Surrogate-model predictions

With ML-predicted r2SCAN+rVV10, we obtain for a NaI(100) [Fm-3m]/BaSe(100) [Fm-3m] stack a work of separation of 0.55 J/m².

With ML-predicted r2SCAN+rVV10, we obtain for a PrB6(111) [Pm-3m]/WC(10-11) [P-6m2] stack a work of separation of 3.1 J/m².

With ML-predicted r2SCAN+rVV10, we obtain for an YMg(110) [Pm-3m]/Zr(10-10) [P6_3/mmc] stack a work of separation of 2.48 J/m².

With ML-predicted r2SCAN+rVV10, we obtain for a PtGe(001) [Pnma]/MoGe2(001) [Pnma] stack a work of separation of 2.7 J/m².

Calculations on Fm-3m Pd(111) on R-3m BaTiF6(10-10) with ML-predicted r2SCAN+rVV10 (remark: this method failed a lab check: work of separation) yield a work of separation of 0.37 J/m².

Calculations on an YH2(111) [Fm-3m]/LaMg2(110) [Fd-3m] stack with ML-predicted r2SCAN+rVV10 yield a work of separation of 1.24 J/m².

Calculations on a Mo3B2(201) [P4/mbm]/NiB(010) [Cmcm] stack with ML-predicted r2SCAN+rVV10 yield a work of separation of 3.68 J/m².

With ML-predicted r2SCAN+rVV10, we obtain for a CoPt(101) [P4/mmm]/Cu2ZnSiS4(010) [Pmn2_1] stack (remark: this method failed a lab check: work of separation) a work of separation of 1.13 J/m².

Calculations on a NiAs(10-10) [P6_3/mmc]/AlN(10-10) [P6_3mc] stack with ML-predicted r2SCAN+rVV10 (remark: this method failed a lab check: work of separation) yield a work of separation of 1.47 J/m².

With ML-predicted r2SCAN+rVV10, we obtain for a NdGa2(0001) [P6/mmm]/ZrO2(100) [P4_2/nmc] stack (remark: this method failed a lab check: work of separation) a work of separation of 1.77 J/m².

With ML-predicted r2SCAN+rVV10, we obtain for an YB2(10-11) [P6/mmm]/NbIr(101) [P4/mmm] stack a work of separation of 3.47 J/m².

With ML-predicted r2SCAN+rVV10, we obtain for a NbB(010) [Cmcm]/MoP(0001) [P-6m2] stack a work of separation of 5.09 J/m².

Calculations on an Y5Ge3(10-10) [P6_3/mcm]/FeAl3Si2(110) [Pbcn] stack with ML-predicted r2SCAN+rVV10 yield a work of separation of 2.47 J/m².

With ML-predicted r2SCAN+rVV10, we obtain for P6/mmm NbB2(0001) on I-42d CuAlSe2(101) (remark: this method failed a lab check: work of separation) a work of separation of 2.38 J/m².

With ML-predicted r2SCAN+rVV10, we obtain for Imm2 Cu2SnTe3(010) on P63/mmc Co(0001) a work of separation of 1.66 J/m².

Calculations on a TiGa3(001) [I4/mmm]/Er(10-10) [P6_3/mmc] stack with ML-predicted r2SCAN+rVV10 yield a work of separation of 3.1 J/m².